Estimates for ideal, clean interfaces

With ML-r2SCAN+rVV10, we obtain for rhenium (0001) deposited on bcc tungsten (100) a work of separation W_sep of 5.83 J/m^2.
With ML-r2SCAN+rVV10, we obtain for silver (100) deposited on Ta3I7 (001) (remark: this method failed a lab check: work of separation) a work of separation W_sep of 0.47 J/m^2.
Calculations on R-3m CdCl2(0001) on I4/mmm Sm2O2Te(101) with ML-r2SCAN+rVV10 yield a work of separation W_sep of 0.46 J/m^2.
With ML-r2SCAN+rVV10, we obtain for titanium nitride (100) deposited on PrMg2 (100) a work of separation W_sep of 1.87 J/m^2.
With ML-r2SCAN+rVV10, we obtain for TiN(001) on HfGeO4(112) (scheelite structure) (remark: this method failed a lab check: a work of adhesion's change between two substrates) a work of separation W_sep of 2.3 J/m^2.
With ML-r2SCAN+rVV10, we obtain for Pm-3n V3Sb(111) on I41/amd TbPO4(100) (remark: this method failed a lab check: work of separation) a work of separation W_sep of 1.72 J/m^2.
With ML-r2SCAN+rVV10, we obtain for the niobium (110)/ditungsten boride (101) interface (remark: this method has passed no lab check, and failed one on pairs that react) a work of separation W_sep of 5.41 J/m^2.
With ML-r2SCAN+rVV10, we obtain for trigonal germanium dioxide (01-11) deposited on Cs2P3 (001) a work of separation W_sep of 0.97 J/m^2.
With ML-r2SCAN+rVV10, we obtain for cesium azide (112) deposited on magnesium chloride (0001) a work of separation W_sep of 0.19 J/m^2.
Calculations on Zr3O (0001) deposited on thallium(I) oxide (0001) with ML-r2SCAN+rVV10 (remark: this method failed a lab check: work of separation) yield a work of separation W_sep of 1.3 J/m^2.
Calculations on ErMg (111) deposited on distrontium germanide (100) with ML-r2SCAN+rVV10 (remark: this method failed a lab check: work of separation) yield a work of separation W_sep of 1.4 J/m^2.
With ML-r2SCAN+rVV10, we obtain for PtSn2 (110) deposited on gold (100) a work of separation W_sep of 1.91 J/m^2.
With ML-r2SCAN+rVV10, we obtain for LaRu2 (110) deposited on Lu2WO6 (001) (remark: this method failed a lab check: work of separation) a work of separation W_sep of 2.46 J/m^2.
Calculations on cobalt aluminide (110) deposited on tantalum monoboride (010) with ML-r2SCAN+rVV10 yield a work of separation W_sep of 4.8 J/m^2.
Calculations on silver copper sulfide (001) deposited on thorium dioxide (111) with ML-r2SCAN+rVV10 yield a work of separation W_sep of 0.94 J/m^2.
Calculations on P21/m TaS3(10-2) on Ccce AuSn4(110) with ML-r2SCAN+rVV10 yield a work of separation W_sep of 0.38 J/m^2.
Calculations on Fm-3m Cu(111) on P63/mmc SrCuAs(0001) with ML-r2SCAN+rVV10 (remark: this method failed a lab check: work of separation) yield a work of separation W_sep of 1.15 J/m^2.
With ML-r2SCAN+rVV10, we obtain for TaNi2 (001) deposited on Zr3Al3C5 (0001) a work of separation W_sep of 3.42 J/m^2.
With ML-r2SCAN+rVV10, we obtain for Pm-3n Mo3Si(100) on Pbcn W2C(111) a work of separation W_sep of 5.01 J/m^2.
Calculations on R-3m LiPb(11-20) on Fm-3m HfO2(110) with ML-r2SCAN+rVV10 (remark: this method failed a lab check: work of separation) yield a work of separation W_sep of 1.6 J/m^2.
Calculations on magnesium (0001) deposited on LaMg (111) with ML-r2SCAN+rVV10 yield a work of separation W_sep of 1.39 J/m^2.
Calculations on titanium aluminide (101) deposited on thorium dioxide (110) with ML-r2SCAN+rVV10 (remark: this method failed a lab check: work of separation) yield a work of separation W_sep of 1.17 J/m^2.
With ML-r2SCAN+rVV10, we obtain for Sr2Ru3O10 (10-1) deposited on calcium hydride iodide (001) (remark: this method failed a lab check: work of separation) a work of separation W_sep of 0.44 J/m^2.
Calculations on Pm-3m ErMg(111) on Fm-3m CeO2(110) with ML-r2SCAN+rVV10 (remark: this method failed a lab check: work of separation) yield a work of separation W_sep of 2.55 J/m^2.
With ML-r2SCAN+rVV10, we obtain for nickel nitride (0001) deposited on HfGeTe4 (010) (remark: this method failed a lab check: work of separation) a work of separation W_sep of 1.47 J/m^2.
Calculations on Pm-3m NbO(100) on Pm-3m ThTe(100) with ML-r2SCAN+rVV10 yield a work of separation W_sep of 3.02 J/m^2.
Calculations on Pm-3m CsPbCl3(100) on F-43m GaAs(100) with ML-r2SCAN+rVV10 yield a work of separation W_sep of 0.65 J/m^2.
With ML-r2SCAN+rVV10, we obtain for HoRh (100) deposited on La2BiO2 (103) a work of separation W_sep of 2.25 J/m^2.
With ML-r2SCAN+rVV10, we obtain for potassium hexafluorosilicate (110) deposited on rhombohedral molybdenum disulfide (0001) a work of separation W_sep of 0.21 J/m^2.
Calculations on P6222 NbSi2(10-11) on Cmc21 Si2N2O(110) with ML-r2SCAN+rVV10 (remark: this method failed a lab check: work of separation) yield a work of separation W_sep of 1.87 J/m^2.
Calculations on zirconium nitride (100) deposited on ZrCoBi (100) with ML-r2SCAN+rVV10 (remark: this method failed a lab check: work of separation) yield a work of separation W_sep of 2.46 J/m^2.
With ML-r2SCAN+rVV10, we obtain for copper(I) chloride (100) deposited on CaZnF4 (001) a work of separation W_sep of 0.54 J/m^2.